| Compound | Symmetry | Case | Method | Remark | Result |
|---|---|---|---|---|---|
| monolayer ZrSe<sub>3</sub> supported on TiTe<sub>2</sub> | - | - | ML-r2SCAN+rVV10 with HSE06 band edges | this method failed a lab check | electron barrier 0.5 eV |
| Th<sub>3</sub>SbAs<sub>3</sub> | P-1 | temperature: 300 | ML-r2SCAN+rVV10 | - | mean lattice thermal conductivity with one isotope of each element at 300 K by the Boltzmann equation in r2SCAN 5 W/(m K) |
| CdS/In0.375Al0.625As0.75Sb0.25 on Zn0.1875Cd0.8125Se(001) | - | - | ML-HSE06 + SOC | this method failed a lab check | electron barrier from the first layer into the second 0.7 eV |
| a-Si<sub>0.78</sub>Ti<sub>0.22</sub>O<sub>2</sub> | - | - | an ML model of a learned potential | - | density 2.4 g/cm³ |
| Bi<sub>2</sub>O<sub>2</sub>Te (112)/YCuS<sub>2</sub> (100) | - | - | ML-r2SCAN+rVV10 with HSE06 band edges | - | valence offset (film less substrate) 0.6 eV |
| Mo<sub>3</sub>In/a-HfSiO<sub>4</sub> stack | - | - | ML-r²SCAN | a learned potential made the glass; this method failed a lab check | effective work function 4.2 eV |
| barium strontium beryllium fluoride Ba<sub>2</sub>SrBe<sub>3</sub>F<sub>12</sub> | I4<sub>1</sub>/a | neutral F vacancy (V<sub>F</sub>), under fluorine-rich conditions | ML-r²SCAN | - | defect formation energy 6.8 eV |
| Pnma Ni2Si(001) on P63mc AlN(11-20) | - | - | ML-r2SCAN+rVV10 with HSE06 band edges | this method failed a lab check | electron barrier 2.8 eV |
| monolayer HfSe<sub>2</sub> supported on ZrSiS | - | - | ML-r2SCAN+rVV10 with HSE06 band edges | this method failed a lab check | electron barrier 0.3 eV |
| monolayer MoSSe (Se side down) on ZrSiS | - | - | ML-r2SCAN+rVV10 with HSE06 band edges | this method failed a lab check | electron barrier 1.2 eV |
| calcium carbide CaC<sub>2</sub> | P-1 | N dopant on a C site (N<sub>C</sub>) | ML-r2SCAN with HSE06 band edges | further charges may be stable | transition level above valence band (0/-1) 2.1 eV |
| (001) In<sub>2</sub>Mo<sub>2</sub>Se<sub>8</sub>S surface | P2<sub>1</sub> | - | ML-r2SCAN+rVV10 | - | surface energy 0.2 J/m2 |